Within ML-r²SCAN, a neutral Ag vacancy in Ag5Zn4In in P4/mmm (Ag-rich) is found to have an energy of formation of 0.25 eV.

The (100) surface plane of RaY2O4 in Pnma, orthorhombic (from the bulk band edges) was studied in ML-r²SCAN, where its E_vac − E_VBM equals 3.25 eV.

Within ML-r²SCAN, CuAl4O8H3 in R-3m, rhombohedral is found to have an average electron effective mass of 0.64 m_e.

Within ML-r²SCAN, Fe7GeO4 in P1, triclinic is found to have a bulk resistivity at room temperature of 122 micro-ohm cm.